Estimated by a model fitted to DFT

Calculations on Cmcm YGe(010) on Pm-3m Ba3SnO(111) with ML-predicted r2SCAN+rVV10 yield a work of separation W$_{sep}$ of 1.4 J/m2.

With ML-predicted r2SCAN+rVV10, we obtain for TaN(10-11) (P-6m2) on a fcc Al(110) substrate a work of separation W$_{sep}$ of 3.8 J/m2.

Calculations on B2 YAg(110) on a tetragonal HgCdTe$_{2}$(100) [zincblende (110)] substrate with ML-predicted r2SCAN+rVV10 (remark: this method failed a lab check: work of separation) yield a work of separation W$_{sep}$ of 1.8 J/m2.

With ML-predicted r2SCAN+rVV10, we obtain for cubic SrF$_{2}$(111) on a tetragonal Ga$_{2}$Te$_{5}$(100) substrate a work of separation W$_{sep}$ of 0.2 J/m2.